Estimates, from a fitted model

For each compound: ML-estimated dielectric constant; ML-estimated average atomic volume [Å³]; ML-estimated elastic modulus [GPa]
Co3Sb6As2O17: 11 14.56 62
SrTaVO6 (Pnma): 25 13.68 120
EuBe2P2 (P-3m1): 14 17.07 139
Gd15CdTeAg3S24: 18 22.6 79
CaEr2O4: 20 13.68 168
LiMgVS4: 10 20.5 47.0
YbGaO3: 18 11.23 231
Cs2MoN0.05O3.95: 7.2 22.7 25.0
Cr1.4Ga0.6O3: 12 9.90 266
ErSbSe2O: 52 22.0 73
CsCoH3: 9 16.34 32.3
Hf0.52Y0.48O1.943: 27 12.78 241
ordered Hf0.6Ti0.4PbO3: 280 13.58 122
Br5Cs3Sr: 6.1 42.2 18.2
Sm4Cu3Te2W3O16: 18 14.45 112
Li3Tb2Eu3O9: 18 12.77 158